Crystal & Space group & Theory & Width of the hyperbolic frequency range [eV] \\
\hline
orthorhombic BaZn₂Cr & Cmcm, #63 & ML-DFT (r2SCAN) & 0.000 \\
tetragonal MgNiLa₂ & P4/mmm, #123 & ML-DFT (r2SCAN) & 0.000 \\
Sc4AsTe4 & C2/m & ML-r2SCAN+rVV10 & 0.047 \\
orthorhombic La₃Zn₂Pd₃In & Amm2, #38 & ML-DFT (r2SCAN) & 0.000 \\
NdMnSi & P4/nmm & ML-DFT (r2SCAN) & 0.000 \\
tetragonal CaLa₂Pd₄Ga₃ & P4̄m2, #115 & ML-DFT (r2SCAN) & 0.000 \\
La2Rh2Ga & C2/c & ML-DFT (r2SCAN) & 0.000 \\
orthorhombic Sc₂NiRu & Pmn2₁, #31 & ML-DFT (r2SCAN) & 0.000 \\
BaRhAu2 & Cmcm & ML-DFT (r2SCAN) & 0.000 \\
tetragonal Ti₂Pd₅Au & I4/mmm, #139 & ML-DFT (r2SCAN) & 0.000 \\
orthorhombic Hf₂Pa₂GaSi₃ & Amm2, #38 & ML-DFT (r2SCAN) & 0.000 \\
tetragonal Ca₂Ag₄Al₃Sn & P4̄m2, #115 & ML-DFT (r2SCAN) & 0.000 \\